{"compound": "monoclinic Sb2CuGe2", "space_group": "C2/m, No. 12", "method": "ML-DFT-r2SCAN", "bulk over shear modulus": 1.9}
{"compound": "orthorhombic Ra2Mg5SnTe8S", "space_group": "Cmc2_1, No. 36", "method": "ML-r2SCAN+rVV10 shifted to the HSE06 gap", "refractive index at 589 nm (along c)": 2.8}
{"compound": "orthorhombic Sr3LaFeVO8", "space_group": "Amm2, No. 38", "method": "ML-r2SCAN+U and HSE06", "largest clamped film e31f [C/m²]": 1.2}
{"compound": "monoclinic Ga3HfBr7", "space_group": "Cm, No. 8", "method": "ML-r2SCAN+rVV10", "electron density of states mass [m_e]": 4}